# Approximate values from a learned model for possibly hypothetical materials

Ti3CrC (P4/mmm); ML-r²SCAN; plasma frequency 2.81 eV
CaPd2Al3 (C2/m); ML-r²SCAN; plasma frequency 4.18 eV
Ni3CuGe2 (P6/mmm); ML-r²SCAN, from the Fermi surface; mean plasma frequency 5.14 eV
RhAuSe4 (C2/m); ML-r²SCAN+rVV10; plasma frequency 1.35 eV
La6Ir3Rh (P2_1/m); ML-r²SCAN; plasma frequency 2.00 eV
YVTa10Co (Fmmm); ML-r²SCAN; plasma frequency 3.28 eV
CaSc3Ni8 (R3m); ML-r²SCAN; plasma frequency 3.01 eV
Sc5Pt4Ge6 (Immm); ML-r²SCAN; plasma frequency 2.27 eV
Sr3Al2Si4 (C2/m); ML-r²SCAN; plasma frequency 1.71 eV
LaMo5 (P6/mmm); ML-r²SCAN; plasma frequency 5.12 eV
Sc4Ni3Si (Amm2); ML-r²SCAN; plasma frequency 3.14 eV
Ti4V3Si (P4/mmm); ML-r²SCAN; plasma frequency 2.45 eV
Li7Tm8TiPd8 (Fmmm); ML-r²SCAN; plasma frequency 2.47 eV
Ba2Sr3Zn5Ge (P-6m2); ML-r²SCAN; plasma frequency 2.35 eV
Ca3Mg9Ag2 (Immm); ML-r²SCAN; plasma frequency 4.71 eV
SrPd2BiSb (P4/mmm); ML-r²SCAN; plasma frequency 4.37 eV
TiRuS3 (C2/m); ML-r²SCAN+rVV10; plasma frequency 1.11 eV
Sr3CaCu2Si8Ni2 (Pc); ML-r²SCAN; plasma frequency 3.73 eV
Ca16Sb2IrPd12Pt2 (C2/m); ML-r²SCAN; plasma frequency 2.54 eV
Sr3La4Sc2Zn6Ge12 (P-4); ML-r²SCAN; plasma frequency 2.35 eV
CuGa (P6/mmm); ML-r²SCAN; plasma frequency 6.84 eV
ScY2Ga (I4/mmm); ML-r²SCAN; plasma frequency 2.47 eV
CaMgSn (Pnma); ML-r²SCAN; plasma frequency 0.78 eV
MgTi2Zn30Pt15 (P1); ML-r²SCAN; plasma frequency 2.91 eV
La5Li4As4O4Cl2 (Pm); ML-r²SCAN; plasma frequency 1.68 eV
Ca4Sc4Al8Ni3Pt (P63/mmc); ML-r²SCAN; plasma frequency 2.18 eV
Ba14MnAl4Zn7Pt7 (R-3m); ML-r²SCAN; plasma frequency 1.67 eV
V4Mn5Ru (P4/mmm); ML-r²SCAN; plasma frequency 3.78 eV
La3Pt3Ga8 (C2/m); ML-r²SCAN; plasma frequency 3.03 eV
YMg3Cu (P21/m); ML-r²SCAN; plasma frequency 3.74 eV
ZrSe (P-6m2); ML-r²SCAN; plasma frequency 1.03 eV
VGa3 (Fm-3m); ML-r²SCAN, from the Fermi surface; mean plasma frequency 2.16 eV